A fitted model's guesses (not calculations).

When Cs2PtCl4F2 [I4/mmm, No. 139] is calculated with ML-r2SCAN+rVV10, the predicted direct band gap with SOC is 2.0 eV.

When MgBaBr4 [C2/m] is calculated with ML-r2SCAN+rVV10 shifted to the HSE06 gap, the optical anisotropy Δn (589 nm) is 0.05.